At the ML-HSE06 hybrid DFT level, FrGaSe2 (space group C2/c, no. 15) shows a predicted band gap of 3.16 eV. According to ML-r2SCAN with HSE06 band edges, β-Ga2O3(-201) covered by RuO2 (remark: this method failed a lab check) has an electron barrier of 1.61 eV. At the ML-r2SCAN meta-GGA level, BiCo4Pr (space group P6/mmm, no. 191) (remark: 4f levels left out) shows a predicted band gap of 0.00 eV. At the ML-r2SCAN+rVV10 level, Bi2IS4Sc (space group Pmma, no. 51) shows a mean lattice thermal conductivity with one isotope of each element at 300 K by the Boltzmann equation in r2SCAN of 1.70 W/(m K).